Machine-learning estimates, not calculations

{"compound": "o-HfO2", "space_group": "Pca21", "system": "Cd on Hf's site next to Y on Hf's site", "method": "estimated HSE06", "association energy for Cd_Hf(0) + Y_Hf(0) → Cd_Hf–Y_Hf(0) [eV]": 0.72}
{"compound": "c-In2O3", "system": "complex of Hf substituting for In and a W_In substitution", "method": "estimated HSE06", "fixed-charge binding energy (q = +3) [eV]": -0.53}
{"compound": "bulk hexagonal BN", "system": "Ti atom occupying a B site paired with an extra, interstitial Li atom", "method": "estimated HSE06", "energy released by the reaction Ti_B(0) + Li_i(+1) → Ti_B–Li_i(+1) [eV]": 0.92}
{"compound": "wurtzite GaN", "system": "substitutional As on the Ga site paired with In occupying one Ga site at nearest-neighbour distance", "method": "estimated HSE06", "binding energy in the neutral charge state [eV]": 0.12}
{"compound": "crystalline InGaZnO4, with Ga and Zn ordered in rows", "system": "tin replacing an indium atom paired with substitutional tin on the zinc sublattice", "method": "ML-estimated HSE06", "binding energy in the neutral charge state [eV]": -0.31}
{"compound": "4H-SiC", "system": "As-on-Si substitution directly beside one Al atom in place of a host C atom", "method": "ML-predicted HSE06", "binding energy (positive if they attract) (between neutral defects) [eV]": 3}
{"compound": "silicon", "system": "Au on Si's site next to interstitial Cl", "method": "ML-HSE06", "reaction energy gain for Au_Si(0) + Cl_i(+1) → Au_Si–Cl_i(+1) [eV]": 0.85}
{"compound": "diamond", "system": "interstitial Mn atom immediately neighbouring the C monovacancy", "method": "ML-estimated HSE06", "binding energy (positive if they attract) (Fermi level at mid-gap) [eV]": 7.51}
{"compound": "2H-WS2", "space_group": "P63/mmc", "system": "nearest-neighbor pair of a Se_S substitution and As substituting for W", "method": "estimated HSE06", "binding energy (positive if they attract) (As_W(-1) + Se_S(0) → As_W–Se_S(-1)) [eV]": -0.02}
{"compound": "bulk 2H-WSe2", "system": "V_W-Mn_i complex", "method": "ML-HSE06", "binding energy for v_W(-1) + Mn_i(+1) → v_W–Mn_i(0) [eV]": 3.19}
{"compound": "argutite (GeO2)", "system": "complex of Al on the Ge site and a Fe interstitial", "method": "ML-predicted HSE06", "binding energy of the complex formed via Al_Ge(-1) + Fe_i(+1) → Al_Ge–Fe_i(0) [eV]": 0.63}
{"compound": "wurtzite ZnO", "space_group": "P63mc", "system": "Si substituting for Zn beside substitutional Mo on the Zn sublattice", "method": "surrogate HSE06", "binding energy at E_F = the valence band's top [eV]": -2.24}
{"compound": "zinc-blende InP", "system": "first-neighbour pair formed by Ga on the In sublattice and Se occupying one P site", "method": "estimated HSE06", "pair binding energy (Ga_In(0) + Se_P(+1) → Ga_In–Se_P(+1)) [eV]": -0.01}
{"compound": "α-SnO", "system": "substitutional Ti on the Sn site next to the K interstitial", "method": "surrogate HSE06", "binding energy (positive if they attract) (between neutral defects) [eV]": 0.07}
{"compound": "rutile SnO2", "system": "nearest-neighbour pair of a single In atom replacing Sn and the In_Sn substitutional defect", "method": "ML-predicted HSE06", "pair binding energy for a Fermi level at the valence band's top [eV]": 0.33}
{"compound": "cuprite Cu2O", "system": "cadmium in place of one copper atom next to lutetium substituting for copper", "method": "ML-estimated HSE06", "reaction energy gain for Cd_Cu(0) + Lu_Cu(0) → Cd_Cu–Lu_Cu(0) [eV]": 0.53}